Approximate values from a learned model for known or invented materials (not first-principles results)

Formula & Space group & System & Theory & Remark & Result \\
\hline
Bi₂Ca₄O & I4/mmm, no. 139 & As_Bi & an ML model of the study of a defect (r2SCAN+rVV10, against HSE06's band edges) & further charges may be stable & defect formation energy E_f (E_F at midgap, most favorable chemical potentials) 0.0 eV \\
Sm3CClO6 & P63 & N on O's site, in the growth that favours it most & ML-r2SCAN+rVV10 with HSE06 band edges & further charges may be stable & defect formation energy with E_F halfway between the VBM and CBM 2.4 eV \\